Q: What does ML-r2SCAN give for rhombohedral Sc8CP3Se3 (R-3m, No. 166)?
A: The Im ε_inter at ħω = 2 eV is 5.18.

Task: estimate the ML-r2SCAN result for monoclinic Na2Zn9Ge3Bi9As3 (C2/m, No. 12).
Answer: Im ε_inter at ħω = 2 eV 18.9

Task: estimate the ML-r2SCAN+rVV10 result for PtTi2Se6 (P222).
Answer: Im ε_inter at ħω = 2 eV 10.6

Task: estimate the ML-r2SCAN result for monoclinic GaSc2As (P21/m, No. 11).
Answer: Im ε_inter at ħω = 2 eV 13.5

Q: What does ML-r2SCAN give for orthorhombic TiY6S4 (Cmcm, No. 63)?
A: The Im ε_inter at ħω = 2 eV is 11.4.

Task: estimate the ML-r2SCAN+rVV10 result for CuBiAs2 (I-42d).
Answer: Im ε_inter at ħω = 2 eV 15.4

Q: What does ML-r2SCAN give for trigonal Pt4RuSn3Mn2La6 (P312, No. 149)?
A: The Im ε_inter at ħω = 2 eV is 16.8.

Q: What does ML-r2SCAN+rVV10 give for monoclinic Rh3NiTe8 (C2/m, No. 12)?
A: The Im ε_inter at ħω = 2 eV is 20.8.

Q: What does ML-r2SCAN give for KRb2Ag9Rh2Au4 (P-1)?
A: The Im ε_inter at ħω = 2 eV is 14.1.

Task: estimate the ML-r2SCAN result for CaPdPt4 (P-6m2).
Answer: Im ε_inter at ħω = 2 eV 20.2

Task: estimate the ML-r2SCAN result for RuIrGe2 (Cm).
Answer: Im ε_inter at ħω = 2 eV 18.9

Q: What does ML-r2SCAN give for orthorhombic Zn5AuIn6 (Immm, No. 71)?
A: The Im ε_inter at ħω = 2 eV is 19.9.

Q: What does ML-r2SCAN give for orthorhombic Si4IrPd4Pt9 (Immm, No. 71)?
A: The Im ε_inter at ħω = 2 eV is 22.6.

Q: What does ML-r2SCAN give for PdZr2Ag4 (P-62c)?
A: The Im ε_inter at ħω = 2 eV is 17.8.

Task: estimate the ML-r2SCAN result for monoclinic Al3Mo2V4 (C2/m, No. 12).
Answer: Im ε_inter at ħω = 2 eV 25.8

Task: estimate the ML-r2SCAN result for monoclinic ScRuPr (C2/m, No. 12).
Answer: Im ε_inter at ħω = 2 eV 22.3